A fitted model's guesses for materials that may not exist (not first-principles results)

[ML-r2SCAN] BaSrV2O7 (space group C2/c): αel = 19 Å³ per formula unit
[ML-HSE06] C₁₀H₁₈O₄S₂ (space group #14): αel = 13 Å³ per formula unit
[ML-HSE06] La₅Ru₂S₁₂ (space group #12): αel = 80 Å³ per formula unit
[ML-r²SCAN and r²SCAN+rVV10] GaAg3SnHgTe4S2 (space group Cm): αel = 57 Å³ per formula unit
[ML-r2SCAN] LaVO₄ (lanthanum vanadate) (space group #11): αel = 10 Å³ per formula unit
[ML-r2SCAN] Ca₂GeTiO₆ (space group #14): αel = 14 Å³ per formula unit
[ML-HSE06] K₂SnI₂Cl₂ (space group #139): αel = 30 Å³ per formula unit
[ML-r²SCAN+U and HSE06] InNb(PO₄)₂(SO₄) (space group #9): αel = 22 Å³ per formula unit
[ML-r²SCAN and r²SCAN+rVV10] In7Bi7CS23 (space group P4/nmm): αel = 85 Å³ per formula unit
[ML-HSE06] SrSn₃O₄ (space group #143): αel = 21 Å³ per formula unit
[ML-HSE06] C₁₆H₂₆B₂N₂O₈ (space group #1): αel = 19 Å³ per formula unit
[ML-r2SCAN] AgZn(NO2)3 (space group R3): αel = 13 Å³ per formula unit
[ML-r2SCAN] Ca₃MgGeN₄ (space group #49): αel = 18 Å³ per formula unit
[ML-HSE06] Rb2CoBr4 (space group Pnma): αel = 22 Å³ per formula unit
[ML-r²SCAN and r²SCAN+rVV10] Sn₂TeS₆ (space group #12): αel = 37 Å³ per formula unit
[ML-HSE06] Sr5P4 (space group Cmce): αel = 40 Å³ per formula unit
[ML-HSE06] Ba₂CaWN₄ (space group #31): αel = 21 Å³ per formula unit
[ML-r²SCAN+U+rVV10 and HSE06] Sr₄Ti₂Mo₂PtO₁₄ (space group #9): αel = 44 Å³ per formula unit
[ML-HSE06] Tl₂Mn₃S₄ (space group #72): αel = 31 Å³ per formula unit
[ML-HSE06] ThTiO₄ (space group #88): αel = 10 Å³ per formula unit
[ML-HSE06] Sc2Ag2SnS8 (space group C2/c): αel = 47 Å³ per formula unit
[ML-r2SCAN] laurionite-type barium hydroxychloride: αel = 7 Å³ per formula unit
[ML-r2SCAN] SnB₁₂C₂ (space group #74): αel = 20 Å³ per formula unit
[ML-HSE06] LaY(BO₃)₂ (space group #148): αel = 13 Å³ per formula unit